Q: What does ML-r2SCAN+rVV10 give for hexagonal AlN (11-20) on a cubic RbCl (100) substrate (remark: this method failed a lab check)?
A: The work of separation is 0.49 J/m².